Machine-learning estimates, not calculations

When the tetragonal AlInP2(001) [zincblende (100)]/cubic Ge(100) interface is calculated with estimated r2SCAN+rVV10, the work of separation is 1.47 J/m².
We ran estimated r2SCAN+rVV10 on the tetragonal FePt(001)/tetragonal ZrO2(001) interface (remark: this method failed a lab check: work of separation) and found that its work of separation is 1.97 J/m².
We ran estimated r2SCAN+rVV10 on R-3m PdCoO2(0001) on Pm-3n V3Sb(111) and found that its work of separation is 5.08 J/m².
We ran estimated r2SCAN+rVV10 on the orthorhombic PtGeSe(010)/cubic Si(100) interface and found that its work of separation is 1.69 J/m².
We ran estimated r2SCAN+rVV10 on F-43m ZnTe(110) on Fm-3m LiCl(100) and found that its work of separation is 0.19 J/m².
When the cubic ZrRu(100)/tetragonal FeF2(110) interface is calculated with estimated r2SCAN+rVV10 (remark: this method failed a lab check: work of separation), the work of separation is 3.01 J/m².
When Cmcm HfGe2(010) on Fm-3m CdF2(110) is calculated with estimated r2SCAN+rVV10 (remark: this method failed a lab check: work of separation), the work of separation is 1.74 J/m².
We ran estimated r2SCAN+rVV10 on the hexagonal PtSn(10-10)/cubic SrHg(110) interface and found that its work of separation is 2.02 J/m².
We ran estimated r2SCAN+rVV10 on the hexagonal Hf2S(0001)/cubic HoTl(111) interface and found that its work of separation is 2.74 J/m².
When the tetragonal Co2B(110)/γ′-Cu3Al(001) interface is calculated with estimated r2SCAN+rVV10, the work of separation is 3.85 J/m².
When the hexagonal LaGa2(10-12)/antiperovskite Na3OCl(100) interface is calculated with estimated r2SCAN+rVV10 (remark: this method failed a lab check: work of separation), the work of separation is 1.68 J/m².
When the hexagonal InGaO3(0001)/monoclinic Ag2SiS3(10-1) interface is calculated with estimated r2SCAN+rVV10, the work of separation is 0.61 J/m².
When TiN(001)/GaPO4(01−12) is calculated with estimated r2SCAN+rVV10 (remark: this method failed a lab check: a work of adhesion's change between two substrates), the work of separation is 0.81 J/m².
We ran estimated r2SCAN+rVV10 on the orthorhombic BeSiN2(100)/tetragonal HfO2(101) interface and found that its work of separation is 2.18 J/m².
When the cubic LaS(100)/tetragonal LaOCl(001) interface is calculated with estimated r2SCAN+rVV10 (remark: this method failed a lab check: work of separation), the work of separation is 0.9 J/m².
We ran estimated r2SCAN+rVV10 on the δ-UO3(110)/cubic InP(100) interface and found that its work of separation is 1.55 J/m².
When P-6m2 TaN(10-10) on Fm-3m Al(110) is calculated with estimated r2SCAN+rVV10, the work of separation is 2.15 J/m².
When Cu(001) on HfSi(210) (FeB structure) is calculated with estimated r2SCAN+rVV10 (remark: this method has passed no lab check, and failed one on pairs that react), the work of separation is 3.21 J/m².
When the tetragonal Mo5Si3(110)/α2-Ti3Al(10-10) interface is calculated with estimated r2SCAN+rVV10, the work of separation is 4.29 J/m².
We ran estimated r2SCAN+rVV10 on the hexagonal Sr(0001)/hexagonal InN(10-10) interface (remark: this method failed a lab check: work of separation) and found that its work of separation is 2.08 J/m².
When the tetragonal Ba2ZnN2(001)/cubic CdSe(100) interface is calculated with estimated r2SCAN+rVV10, the work of separation is 1.24 J/m².
We ran estimated r2SCAN+rVV10 on Pm-3n Nb3Pt(111) on R-3m YOF(0001) (remark: this method failed a lab check: work of separation) and found that its work of separation is 1.02 J/m².
We ran estimated r2SCAN+rVV10 on the hexagonal Hf(0001)/hexagonal TaSi2(0001) interface and found that its work of separation is 4.58 J/m².
We ran estimated r2SCAN+rVV10 on the tetragonal Mo3B2(201)/orthorhombic RuP2(101) interface (remark: this method failed a lab check: work of separation) and found that its work of separation is 3.58 J/m².
We ran estimated r2SCAN+rVV10 on the NaCl-type ThGe(100)/cubic InP(100) interface (remark: this method failed a lab check: work of separation) and found that its work of separation is 1.64 J/m².
When the orthorhombic Au2O3(010)/γ-Sr2GeSe4(100) interface is calculated with estimated r2SCAN+rVV10, the work of separation is 1.6 J/m².
We ran estimated r2SCAN+rVV10 on the monoclinic CoGe(001)/orthorhombic BaH2(100) interface (remark: this method failed a lab check: work of separation) and found that its work of separation is 2.11 J/m².
When the cubic InP(110)/cubic AlAs(110) interface is calculated with estimated r2SCAN+rVV10, the work of separation is 1.91 J/m².
When the cubic Pd3Sn(110)/half-Heusler LiAlSi(110) interface is calculated with estimated r2SCAN+rVV10 (remark: this method failed a lab check: work of separation), the work of separation is 2.85 J/m².
When the monoclinic Pt3Si(110)/hexagonal Sc2O2S(0001) interface is calculated with estimated r2SCAN+rVV10 (remark: this method failed a lab check: work of separation), the work of separation is 0.99 J/m².
We ran estimated r2SCAN+rVV10 on the pyrite-type PdAs2(100)/tetragonal FeNi(101) interface and found that its work of separation is 2.61 J/m².
When the AlB2-type YSi2(10-10)/cubic LaMg2(110) interface is calculated with estimated r2SCAN+rVV10, the work of separation is 2.24 J/m².